Surrogate-model predictions

formula & symmetry & system & functional & remark & result \\
\hline
rutile GeO2 & P42/mnm & S on O's site next to interstitial K & surrogate HSE06 & shallow levels aren't counted & E(+/3+) - E_VBM 0.56 eV \\
HfZrO4 & Pc & Ta on Zr's site next to a vacancy of Zr, an ordered alloy & ML-estimated HSE06 & - & pair binding energy (positive = bound) for (Ta_Zr–V_Zr)³⁻ from Ta_Zr⁺ + V_Zr⁴⁻ 0.84 eV \\
hexagonal lanthanum oxide & - & nitrogen at the oxygen position next to interstitial fluorine (N_O–F_i) & ML-HSE06 & - & pair binding energy (positive = bound) for (N_O–F_i)²⁻ from N_O⁻ + F_i⁻ 0 eV \\
alpha-Al2O3 & R-3c & S on O's site next to Ti on Al's site & ML-predicted HSE06 & shallow levels aren't counted & E(0/+) - E_VBM 4.16 eV \\
alpha-quartz SiO2 & P3221 & Na on Si's site next to interstitial Be & ML-HSE06 & - & pair binding energy (positive = bound) for (Na_Si–Be_i)²⁺ from Na_Si⁰ + Be_i²⁺ 2.51 eV \\
wurtzite aluminum nitride & - & beryllium at the aluminum position next to interstitial potassium (Be_Al–K_i) & surrogate HSE06 & shallow levels aren't counted & E(0/+) - E_VBM 0.46 eV \\
tungstenite (tungsten disulfide) & P6_3/mmc & arsenic at the tungsten position next to tantalum at the tungsten position (As_W–Ta_W) & estimated HSE06 & - & pair binding energy (positive = bound) for Fermi level at the conduction band minimum -0.51 eV \\
carbon & Fd-3m & substitutional selenium dopant next to interstitial copper (Se_C–Cu_i) & ML-estimated HSE06 & shallow levels aren't counted & E(-/0) - E_VBM 4.73 eV \\
HfO2 & Pca21 & As on Hf's site next to Ba on Hf's site & estimated HSE06 & - & pair binding energy (positive = bound) for (As_Hf–Ba_Hf)⁵⁻ from As_Hf³⁻ + Ba_Hf²⁻ -0.27 eV \\
2H-molybdenum disulfide & - & aluminum at the molybdenum position next to carbon at the sulfur position (Al_Mo–C_S) & surrogate HSE06 & shallow levels aren't counted & E(3-/2-) - E_VBM 1.26 eV \\
zinc-blende indium phosphide & - & arsenic at the indium position next to zinc at the indium position (As_In–Zn_In) & ML-HSE06 & - & pair binding energy (positive = bound) for Fermi level at the valence band maximum 0.59 eV \\
IGZO & P2/m & nitrogen at the oxygen position next to phosphorus at the indium position (N_O–P_In), ordered alloy & estimated HSE06 & shallow levels aren't counted & E(2+/4+) - E_VBM 0.8 eV \\
diamond-cubic germanium & Fd-3m & interstitial antimony (Sb_i) diffusion, charge state +1 & ML-predicted r2SCAN & - & migration barrier 1.05 eV \\
rhombohedral LaAlO3 & R-3c & C on O's site next to Si on Al's site & ML-predicted HSE06 & shallow levels aren't counted & E(3+/5+) - E_VBM 2.25 eV \\
c-boron nitride & - & germanium at the boron position next to lanthanum at the boron position (Ge_B–La_B) & ML-HSE06 & shallow levels aren't counted & E(-/+) - E_VBM 5.15 eV \\
zinc-blende GaAs & F-43m & Cu on Ga's site next to interstitial Na & ML-HSE06 & - & pair binding energy (positive = bound) for (Cu_Ga–Na_i)⁻ from Cu_Ga²⁻ + Na_i⁺ 0.85 eV \\
sinoite (disilicon dinitride oxide) & - & hafnium at the silicon position next to phosphorus at the silicon position (Hf_Si–P_Si) & ML-HSE06 & shallow levels aren't counted & E_CBM - E(-/+) 2.26 eV \\
wurtzite gallium nitride & P6_3mc & molybdenum at the gallium position next to interstitial beryllium (Mo_Ga–Be_i) & ML-predicted HSE06 & - & pair binding energy (positive = bound) for Fermi level at the conduction band minimum 1.09 eV \\
diamond cubic Si & Fd-3m & Se on Si's site next to interstitial H & ML-estimated HSE06 & - & pair binding energy (positive = bound) for Fermi level in the middle of the gap 1.44 eV \\
rutile titanium dioxide & P4_2/mnm & germanium at the titanium position next to interstitial carbon (Ge_Ti–C_i) & ML-HSE06 & - & pair binding energy (positive = bound) for (Ge_Ti–C_i)⁺ from Ge_Ti⁰ + C_i⁺ 0.19 eV \\
cubic yttrium oxide & - & niobium at the yttrium position next to interstitial lithium (Nb_Y–Li_i) & estimated HSE06 & shallow levels aren't counted & E(-/0) - E_VBM 5.37 eV \\
3C-gallium phosphide & - & oxygen at the phosphorus position next to tungsten at the gallium position (O_P–W_Ga) & ML-predicted HSE06 & shallow levels aren't counted & E(0/+) - E_VBM 1.04 eV \\
3C-silicon carbide & F-43m & diffusion of silicon-site zirconium via silicon vacancies, charge state 0 & ML-predicted HSE06 & - & migration barrier 5.62 eV \\
B4 zinc oxide & - & tantalum at the zinc position next to interstitial potassium (Ta_Zn–K_i) & ML-estimated HSE06 & - & pair binding energy (positive = bound) for (Ta_Zn–K_i)⁺ from Ta_Zn⁺ + K_i⁺ + e⁻ -0.41 eV \\
B1 magnesium oxide & - & aluminum at the magnesium position next to interstitial fluorine (Al_Mg–F_i) & ML-estimated HSE06 & - & pair binding energy (positive = bound) for (Al_Mg–F_i)⁰ from Al_Mg⁺ + F_i⁻ 0.61 eV \\
hafnon (hafnium silicate) & - & gallium at the hafnium position next to molybdenum at the silicon position (Ga_Hf–Mo_Si) & ML-estimated HSE06 & - & pair binding energy (positive = bound) for Fermi level at the conduction band minimum -0.88 eV \\
bixbyite indium oxide & - & tungsten at the indium position next to interstitial copper (W_In–Cu_i) & ML-HSE06 & - & pair binding energy (positive = bound) for (W_In–Cu_i)⁵⁺ from W_In³⁺ + Cu_i²⁺ -1.88 eV \\
cubic Sc2O3 & Ia-3 & N on O's site next to interstitial vanadium (V, which isn't a vacancy) & surrogate HSE06 & shallow levels aren't counted & E(+/2+) - E_VBM 3.1 eV \\
tetragonal rutile tin dioxide & - & arsenic at the oxygen position next to calcium at the tin position (As_O–Ca_Sn) & ML-HSE06 & shallow levels aren't counted & E(3+/4+) - E_VBM 0.7 eV \\
baddeleyite (zirconia) & - & silicon at the oxygen position next to interstitial beryllium (Si_O–Be_i) & ML-HSE06 & - & pair binding energy (positive = bound) for (Si_O–Be_i)⁶⁺ from Si_O⁴⁺ + Be_i²⁺ -0.72 eV \\
wurtzite BeO & P63mc & Zr on Be's site next to a vacancy of O & ML-HSE06 & - & pair binding energy (positive = bound) for Fermi level at the conduction band minimum 3.33 eV \\
zinc-blende aluminum arsenide & - & scandium at the aluminum position next to an arsenic-site vacancy (Sc_Al–V_As) & estimated HSE06 & - & pair binding energy (positive = bound) for (Sc_Al–V_As)⁰ from Sc_Al⁰ + V_As⁰ 0.89 eV \\